ML-r2SCAN gives LaCo4Al in #65 an elastic shear modulus of 48.3 GPa.
ML-HSE06 gives TaNb2N5 in #36 a high-frequency dielectric constant of 9.3.
ML-r2SCAN predicts that amorphous 48.7Al2O3·28.3Ta2O5·23SiO2 (remark: a learned potential made the glass) has an estimated bandgap energy with band tails included of 3.84 eV.
ML-r2SCAN predicts that MnPd3O6 in #35 has an incompressibility of 200 GPa.